Crystal & Space group & Method & Predicted smallest direct band-gap energy E$_g$,dir [eV] \\
\hline
SrSeF & C2/m & ML-r2SCAN+rVV10 & 2.10 \\
Sr2WRe2O12 & C2/c & ML-HSE & 5.01 \\